Approximate values from a learned model for materials that may not exist:

Calculations on InAs0.5625P0.4375/In0.375Ga0.625P on In0.3125Ga0.6875As(110) with ML-HSE06 + spin-orbit coupling (remark: this method failed a lab check) yield a barrier height for holes going from InAs₀.₅₆₂₅P₀.₄₃₇₅ to In₀.₃₇₅Ga₀.₆₂₅P of 0.38 eV.
Calculations on the In₀.₃₁₂₅Al₀.₆₈₇₅As₀.₅₆₂₅P₀.₄₃₇₅/Hg₀.₀₆₂₅Cd₀.₃₁₂₅Mg₀.₆₂₅S interface, coherently strained to (001)-oriented GaAs₀.₃₇₅P₀.₆₂₅ with ML-HSE06 + spin-orbit coupling (remark: this method failed a lab check) yield a barrier height for holes going from In₀.₃₁₂₅Al₀.₆₈₇₅As₀.₅₆₂₅P₀.₄₃₇₅ to Hg₀.₀₆₂₅Cd₀.₃₁₂₅Mg₀.₆₂₅S of 1.57 eV.
With ML-HSE06 + spin-orbit coupling, we obtain for the In₀.₃₇₅Al₀.₁₂₅Ga₀.₅P/Hg₀.₂₅Cd₀.₁₈₇₅Mg₀.₅₆₂₅S₀.₇₅Te₀.₂₅ interface, coherently strained to (001)-oriented GaAs (remark: this method failed a lab check) a barrier height for holes going from In₀.₃₇₅Al₀.₁₂₅Ga₀.₅P to Hg₀.₂₅Cd₀.₁₈₇₅Mg₀.₅₆₂₅S₀.₇₅Te₀.₂₅ of 0.21 eV.
With ML-HSE06 + spin-orbit coupling, we obtain for the Si₁₋ₓGeₓ (x = 0.5625)/Si₁₋ₓGeₓ (x = 0.09375) interface, coherently strained to (001)-oriented Si₀.₆₂₅Ge₀.₃₇₅ (remark: this method failed a lab check) a barrier height for holes going from Si₀.₄₃₇₅Ge₀.₅₆₂₅ to Si₀.₉₀₆₂₅Ge₀.₀₉₃₇₅ of 0.35 eV.
Calculations on In0.8125Ga0.1875As/AlAs0.125Sb0.875 on GaSb(110) with ML-HSE06 + spin-orbit coupling (remark: this method failed a lab check) yield a barrier height for holes going from In₀.₈₁₂₅Ga₀.₁₈₇₅As to AlAs₀.₁₂₅Sb₀.₈₇₅ of -0.09 eV.
Calculations on the GaAs/In₀.₂₅Al₀.₀₆₂₅Ga₀.₆₈₇₅As interface, coherently strained to (110)-oriented GaAs with ML-HSE06 + spin-orbit coupling (remark: this method failed a lab check) yield a barrier height for holes going from GaAs to In₀.₂₅Al₀.₀₆₂₅Ga₀.₆₈₇₅As of -0.11 eV.
With ML-HSE06 + spin-orbit coupling, we obtain for the Si/In₀.₂₅Ga₀.₇₅As₀.₆₂₅P₀.₃₇₅ interface, coherently strained to (001)-oriented Ge (remark: this method failed a lab check) a barrier height for holes going from Si to In₀.₂₅Ga₀.₇₅As₀.₆₂₅P₀.₃₇₅ of 0.02 eV.
With ML-HSE06 + spin-orbit coupling, we obtain for ZnS0.875Te0.125/AlAs0.3125P0.6875 on GaAs(001) (remark: this method failed a lab check) a barrier height for holes going from ZnS₀.₈₇₅Te₀.₁₂₅ to AlAs₀.₃₁₂₅P₀.₆₈₇₅ of -0.21 eV.
With ML-HSE06 + spin-orbit coupling, we obtain for the In₀.₁₂₅Al₀.₀₆₂₅Ga₀.₈₁₂₅Sb/HgₓMg₁₋ₓSe (x = 0.125) interface, coherently strained to (001)-oriented InP (remark: this method failed a lab check) a barrier height for holes going from In₀.₁₂₅Al₀.₀₆₂₅Ga₀.₈₁₂₅Sb to Hg₀.₁₂₅Mg₀.₈₇₅Se of 2.28 eV.
With ML-HSE06 + spin-orbit coupling, we obtain for the In₀.₃₁₂₅Al₀.₁₈₇₅Ga₀.₅As₀.₃₁₂₅P₀.₆₈₇₅/AlAs interface, coherently strained to (110)-oriented GaAs (remark: this method failed a lab check) a barrier height for holes going from In₀.₃₁₂₅Al₀.₁₈₇₅Ga₀.₅As₀.₃₁₂₅P₀.₆₈₇₅ to AlAs of 0.17 eV.
Calculations on the CdSe₁₋ₓTeₓ (x = 0.9375)/MgTe interface, coherently strained to (001)-oriented CdTe with ML-HSE06 + spin-orbit coupling (remark: this method failed a lab check) yield a barrier height for holes going from CdSe₀.₀₆₂₅Te₀.₉₃₇₅ to MgTe of 0.65 eV.
Calculations on In0.25Al0.75As0.625P0.375/Zn0.8125Cd0.1875S on InP(001) with ML-HSE06 + spin-orbit coupling (remark: this method failed a lab check) yield a barrier height for holes going from In₀.₂₅Al₀.₇₅As₀.₆₂₅P₀.₃₇₅ to Zn₀.₈₁₂₅Cd₀.₁₈₇₅S of 0.76 eV.
Calculations on the InAs/InAs₁₋ₓPₓ (x = 0.8125) interface, coherently strained to (110)-oriented Al₀.₅Ga₀.₅As with ML-HSE06 + spin-orbit coupling (remark: this method failed a lab check) yield a barrier height for holes going from InAs to InAs₀.₁₈₇₅P₀.₈₁₂₅ of 0.50 eV.
With ML-HSE06 + spin-orbit coupling, we obtain for the ZnₓCd₁₋ₓSe (x = 0.1875)/In₀.₂₅Al₀.₇₅As₀.₅₆₂₅Sb₀.₄₃₇₅ interface, coherently strained to (001)-oriented InP (remark: this method failed a lab check) a barrier height for holes going from Zn₀.₁₈₇₅Cd₀.₈₁₂₅Se to In₀.₂₅Al₀.₇₅As₀.₅₆₂₅Sb₀.₄₃₇₅ of -0.98 eV.
Calculations on the InₓAl₁₋ₓN (x = 0.1875)/AlₓGa₁₋ₓN (x = 0.5625) interface, coherently strained to (101̄0)-oriented GaN with ML-HSE06 + spin-orbit coupling (remark: this method failed a lab check) yield a barrier height for holes going from In₀.₁₈₇₅Al₀.₈₁₂₅N to Al₀.₅₆₂₅Ga₀.₄₃₇₅N of -0.03 eV.
With ML-HSE06 + spin-orbit coupling, we obtain for In0.3125Ga0.6875As0.1875Sb0.8125/Hg0.1875Zn0.5625Mg0.25S on In0.25Al0.75As(001) (remark: this method failed a lab check) a barrier height for holes going from In₀.₃₁₂₅Ga₀.₆₈₇₅As₀.₁₈₇₅Sb₀.₈₁₂₅ to Hg₀.₁₈₇₅Zn₀.₅₆₂₅Mg₀.₂₅S of 2.16 eV.
With ML-HSE06 + spin-orbit coupling, we obtain for the In₀.₄₃₇₅Al₀.₂₅Ga₀.₃₁₂₅As₀.₆₂₅P₀.₃₇₅/In₀.₆₂₅Ga₀.₃₇₅As₀.₆₂₅Sb₀.₃₇₅ interface, coherently strained to (001)-oriented GaSb (remark: this method failed a lab check) a barrier height for holes going from In₀.₄₃₇₅Al₀.₂₅Ga₀.₃₁₂₅As₀.₆₂₅P₀.₃₇₅ to In₀.₆₂₅Ga₀.₃₇₅As₀.₆₂₅Sb₀.₃₇₅ of -0.31 eV.
Calculations on the AlAs/Si₁₋ₓGeₓ (x = 0.03125) interface, coherently strained to (001)-oriented Ge with ML-HSE06 + spin-orbit coupling (remark: this method failed a lab check) yield a barrier height for holes going from AlAs to Si₀.₉₆₈₇₅Ge₀.₀₃₁₂₅ of -0.51 eV.
With ML-HSE06 + spin-orbit coupling, we obtain for the GaSb/InₓAl₁₋ₓAs (x = 0.0625) interface, coherently strained to (110)-oriented MgSe₀.₂₅Te₀.₇₅ (remark: this method failed a lab check) a barrier height for holes going from GaSb to In₀.₀₆₂₅Al₀.₉₃₇₅As of 0.81 eV.
Calculations on the InₓGa₁₋ₓAs (x = 0.8125)/AlAs interface, coherently strained to (001)-oriented Zn₀.₃₇₅Cd₀.₆₂₅Se with ML-HSE06 + spin-orbit coupling (remark: this method failed a lab check) yield a barrier height for holes going from In₀.₈₁₂₅Ga₀.₁₈₇₅As to AlAs of 0.44 eV.
With ML-HSE06 + spin-orbit coupling, we obtain for the InAs₁₋ₓSbₓ (x = 0.125)/InP interface, coherently strained to (001)-oriented InAs (remark: this method failed a lab check) a barrier height for holes going from InAs₀.₈₇₅Sb₀.₁₂₅ to InP of 0.41 eV.
Calculations on In0.1875Ga0.8125As0.625Sb0.375/In0.4375Al0.375Ga0.1875As on InP(001) with ML-HSE06 + spin-orbit coupling (remark: this method failed a lab check) yield a barrier height for holes going from In₀.₁₈₇₅Ga₀.₈₁₂₅As₀.₆₂₅Sb₀.₃₇₅ to In₀.₄₃₇₅Al₀.₃₇₅Ga₀.₁₈₇₅As of 0.56 eV.
Calculations on In0.6875Ga0.3125As0.8125P0.1875/In0.25Al0.75As0.1875Sb0.8125 on InP(001) with ML-HSE06 + spin-orbit coupling (remark: this method failed a lab check) yield a barrier height for holes going from In₀.₆₈₇₅Ga₀.₃₁₂₅As₀.₈₁₂₅P₀.₁₈₇₅ to In₀.₂₅Al₀.₇₅As₀.₁₈₇₅Sb₀.₈₁₂₅ of -0.55 eV.
Calculations on Mg0.3125Zn0.6875O/Mg0.25Zn0.75O on In0.25Al0.75N(0001) with ML-HSE06 + spin-orbit coupling (remark: this method failed a lab check) yield a barrier height for holes going from Mg₀.₃₁₂₅Zn₀.₆₈₇₅O to Mg₀.₂₅Zn₀.₇₅O of -0.07 eV.
Calculations on the ZnₓMg₁₋ₓTe (x = 0.4375)/HgₓCd₁₋ₓTe (x = 0.1875) interface, coherently strained to (001)-oriented CdTe with ML-HSE06 + spin-orbit coupling (remark: this method failed a lab check) yield a barrier height for holes going from Zn₀.₄₃₇₅Mg₀.₅₆₂₅Te to Hg₀.₁₈₇₅Cd₀.₈₁₂₅Te of -0.37 eV.
With ML-HSE06 + spin-orbit coupling, we obtain for the InAs₁₋ₓSbₓ (x = 0.0625)/ZnₓMg₁₋ₓTe (x = 0.4375) interface, coherently strained to (001)-oriented GaAs (remark: this method failed a lab check) a barrier height for holes going from InAs₀.₉₃₇₅Sb₀.₀₆₂₅ to Zn₀.₄₃₇₅Mg₀.₅₆₂₅Te of 0.42 eV.
With ML-HSE06 + spin-orbit coupling, we obtain for GaP/CdTe on AlAs0.25Sb0.75(001) (remark: this method failed a lab check) a barrier height for holes going from GaP to CdTe of -0.12 eV.
Calculations on AlAs0.375P0.625/InAs on GaAs(001) with ML-HSE06 + spin-orbit coupling (remark: this method failed a lab check) yield a barrier height for holes going from AlAs₀.₃₇₅P₀.₆₂₅ to InAs of -1.07 eV.
With ML-HSE06 + spin-orbit coupling, we obtain for the Ge/Si₁₋ₓGeₓ (x = 0.53125) interface, coherently strained to (001)-oriented GaAs (remark: this method failed a lab check) a barrier height for holes going from Ge to Si₀.₄₆₈₇₅Ge₀.₅₃₁₂₅ of 0.33 eV.
With ML-HSE06 + spin-orbit coupling, we obtain for the CdS₁₋ₓTeₓ (x = 0.125)/Zn₀.₃₁₂₅Cd₀.₃₇₅Mg₀.₃₁₂₅S₀.₆₈₇₅Se₀.₃₁₂₅ interface, coherently strained to (110)-oriented InP (remark: this method failed a lab check) a barrier height for holes going from CdS₀.₈₇₅Te₀.₁₂₅ to Zn₀.₃₁₂₅Cd₀.₃₇₅Mg₀.₃₁₂₅S₀.₆₈₇₅Se₀.₃₁₂₅ of 0.37 eV.
With ML-HSE06 + spin-orbit coupling, we obtain for the Al₀.₉₃₇₅Ga₀.₀₆₂₅P₀.₇₅Sb₀.₂₅/InₓGa₁₋ₓP (x = 0.8125) interface, coherently strained to (110)-oriented GaAs (remark: this method failed a lab check) a barrier height for holes going from Al₀.₉₃₇₅Ga₀.₀₆₂₅P₀.₇₅Sb₀.₂₅ to In₀.₈₁₂₅Ga₀.₁₈₇₅P of 0.01 eV.
Calculations on the GaSb/Cd₀.₃₇₅Mg₀.₆₂₅S₀.₁₈₇₅Se₀.₈₁₂₅ interface, coherently strained to (001)-oriented InP with ML-HSE06 + spin-orbit coupling (remark: this method failed a lab check) yield a barrier height for holes going from GaSb to Cd₀.₃₇₅Mg₀.₆₂₅S₀.₁₈₇₅Se₀.₈₁₂₅ of 2.27 eV.